Estimated by a model fitted to DFT

1. copper (111)/tin monoxide (001): ML-r2SCAN+rVV10 (remark: this method failed a lab check: work of separation) work of separation 1.35 J/m²
2. cobalt disilicide (111)/YbPd (110): ML-r2SCAN+rVV10 work of separation 2.8 J/m²
3. Fm-3m Cs2SnCl6(111) on Fm-3m MgS(100): ML-r2SCAN+rVV10 work of separation 0.24 J/m²
4. argon (110)/indium nitride (112̄0): ML-r2SCAN+rVV10 work of separation 0.15 J/m²
5. Ca₃PN (100)/KPrTe₂ (101̄4): ML-r2SCAN+rVV10 work of separation 1.19 J/m²
6. SrGa₄ (112)/indium(I) bromide (010): ML-r2SCAN+rVV10 (remark: this method failed a lab check: work of separation) work of separation 0.65 J/m²
7. Pm-3m ThRh3(110) on Pm-3m PrMg(100): ML-r2SCAN+rVV10 work of separation 4.12 J/m²
8. trichromium silicide (111)/yttrium scandate (110): ML-r2SCAN+rVV10 (remark: this method failed a lab check: work of separation) work of separation 1.94 J/m²
9. beryllium (0001)/ditantalum silicide (101): ML-r2SCAN+rVV10 work of separation 3.65 J/m²
10. P63/mmc Cr2AlC(0001) on P63/mmc C(0001): ML-r2SCAN+rVV10 work of separation 1.58 J/m²
11. lead (001) on top of vanadium pentoxide (001): ML-r2SCAN+rVV10 (remark: this method failed a lab check: a work of adhesion's change between two substrates) work of separation 0.62 J/m²
12. titanium diselenide (0001)/lanthanum oxyselenide (0001): ML-r2SCAN+rVV10 (remark: this method failed a lab check: work of separation) work of separation 0.47 J/m²